Estimated by a model fitted to DFT

{"compound": "rhombohedral Sb(01-15)/hexagonal Re(10-10) stack", "method": "ML-predicted r2SCAN+rVV10", "work of separation (WoS) [J/m²]": 2.4}
{"compound": "cubic CoSi(100)/cubic ScSe(100) stack", "method": "ML-predicted r2SCAN+rVV10", "work of separation (WoS) [J/m²]": 1.9}
{"compound": "fcc Cu(111)/tetragonal PdS(110) stack", "method": "ML-predicted r2SCAN+rVV10", "remark": "this method failed a lab check: work of separation", "work of separation (WoS) [J/m²]": 1.7}
{"compound": "hexagonal Cd(0001)/hexagonal LaGa2(0001) stack", "method": "ML-predicted r2SCAN+rVV10", "work of separation (WoS) [J/m²]": 1.8}
{"compound": "Pa-3 PdAs2(110) on Pmmm KAuO2(010)", "method": "ML-predicted r2SCAN+rVV10", "remark": "this method failed a lab check: work of separation", "work of separation (WoS) [J/m²]": 0.3}
{"compound": "hexagonal GaN(10-10)/trigonal SrSb2O6(11-20) stack", "method": "ML-predicted r2SCAN+rVV10", "work of separation (WoS) [J/m²]": 2.2}
{"compound": "cubic BaO(100)/cubic CdS(100) stack", "method": "ML-predicted r2SCAN+rVV10", "work of separation (WoS) [J/m²]": 0.8}
{"compound": "cubic LaPb3(110)/orthorhombic BaZnF4(010) stack", "method": "ML-predicted r2SCAN+rVV10", "remark": "this method failed a lab check: work of separation", "work of separation (WoS) [J/m²]": 0.6}